Estimated by a model fitted to DFT

PtGe (101) grown on Ti (10$\bar{1}$1) / surrogate r²SCAN+rVV10 / work of separation 4.2 J/m²
I4/mmm WSi2(001) on Fd-3m LaNi2(100) / surrogate r²SCAN+rVV10 / work of separation 3.7 J/m²
P-62m TaN(10-10) on Pnma NiGe(011) / surrogate r²SCAN+rVV10 / work of separation 3.2 J/m²
ScS (100) grown on Zr$_{3}$GeO$_{8}$ (001) / surrogate r²SCAN+rVV10 (remark: this method failed a lab check: work of separation) / work of separation 1.8 J/m²
P63/mmc PdTe(10-10) on R-3m PdCoO2(01-15) / surrogate r²SCAN+rVV10 / work of separation 1.7 J/m²
P213 PdGa(100) on P4132 Mo3Al2C(100) / surrogate r²SCAN+rVV10 / work of separation 3.2 J/m²
ThTe (111) grown on TaC (100) / surrogate r²SCAN+rVV10 / work of separation 1.9 J/m²
TiW (100) [bcc (100)] grown on Xe (100) / surrogate r²SCAN+rVV10 (remark: this method failed a lab check: work of separation) / work of separation 0.3 J/m²
MgGeAs$_{2}$ (001) grown on CdSnAs$_{2}$ (100) / surrogate r²SCAN+rVV10 / work of separation 1.1 J/m²
TiRu (110) grown on CaAg (111) / surrogate r²SCAN+rVV10 / work of separation 2.4 J/m²
hexagonal La (0001) grown on YNiBi (100) / surrogate r²SCAN+rVV10 (remark: this method failed a lab check: work of separation) / work of separation 1.9 J/m²
La$_{2}$Zr$_{2}$O$_{7}$ (110) grown on Cu$_{3}$VS$_{4}$ (110) / surrogate r²SCAN+rVV10 / work of separation 0.8 J/m²
Rh (111) in contact with Al-terminated aluminium diboride-structured AlB$_{2}$ (0001) / surrogate r²SCAN+rVV10 (remark: this method has passed no lab check, and failed one on pairs that react) / work of separation 5.1 J/m²
Os(0001) on ZnGa2O4(001) (spinel structure) / surrogate r²SCAN+rVV10 (remark: this method failed a lab check: a work of adhesion's change between two substrates) / work of separation 1.4 J/m²
IrGe (011) grown on CoF$_{2}$ (101) / surrogate r²SCAN+rVV10 (remark: this method failed a lab check: work of separation) / work of separation 0.8 J/m²
Fm-3m Al(111) on P63/mmc MnAs(10-11) / surrogate r²SCAN+rVV10 / work of separation 1.8 J/m²
P4/mmm MnPd(101) on I4/mmm KAgO(101) / surrogate r²SCAN+rVV10 (remark: this method failed a lab check: work of separation) / work of separation 1.2 J/m²
I4/mmm TiGa3(112) on Fm-3m Pb(111) / surrogate r²SCAN+rVV10 / work of separation 1.4 J/m²
Pd$_{20}$Te$_{7}$ (11$\bar{2}$0) grown on PbTi$_{3}$O$_{7}$ (001) / surrogate r²SCAN+rVV10 (remark: this method failed a lab check: work of separation) / work of separation 0.8 J/m²
Cu$_{2}$ZnSnS$_{4}$ (100) grown on CaSb$_{2}$O$_{6}$ (10$\bar{1}$2) / surrogate r²SCAN+rVV10 / work of separation 1.1 J/m²
Li (110) grown on VH$_{2}$ (111) / surrogate r²SCAN+rVV10 / work of separation 1.4 J/m²
PdHg (110) grown on YNiSb (110) / surrogate r²SCAN+rVV10 (remark: this method failed a lab check: work of separation) / work of separation 2.1 J/m²
GaAs (111)A grown on AgCuS (001) / surrogate r²SCAN+rVV10 / work of separation 1.7 J/m²
Ni$_{3}$N (0001) grown on Nb (111) / surrogate r²SCAN+rVV10 / work of separation 5.2 J/m²
Pd$_{4}$Se (001) grown on La$_{2}$Sn$_{2}$O$_{7}$ (100) / surrogate r²SCAN+rVV10 (remark: this method failed a lab check: work of separation) / work of separation 2 J/m²
BaAg$_{5}$ (11$\bar{2}$1) grown on YGa$_{2}$ (10$\bar{1}$1) / surrogate r²SCAN+rVV10 / work of separation 1.8 J/m²
LaCu$_{2}$ (0001) grown on Tm$_{2}$O$_{2}$S (0001) / surrogate r²SCAN+rVV10 (remark: this method failed a lab check: work of separation) / work of separation 1.8 J/m²
YSb (100) grown on Ti$_{3}$InN (110) / surrogate r²SCAN+rVV10 / work of separation 2.4 J/m²
CaWO$_{4}$ (001) grown on Ba$_{2}$SnO$_{4}$ (001) / surrogate r²SCAN+rVV10 / work of separation 0.5 J/m²
Pm-3m TmAu(100) on Fd-3m YNi2(100) / surrogate r²SCAN+rVV10 / work of separation 3.2 J/m²
MgCu$_{2}$ (111) grown on hexagonal La (0001) / surrogate r²SCAN+rVV10 / work of separation 2.6 J/m²
Ra (110) grown on RbLaO$_{2}$ (0001) / surrogate r²SCAN+rVV10 (remark: this method failed a lab check: work of separation) / work of separation 0.2 J/m²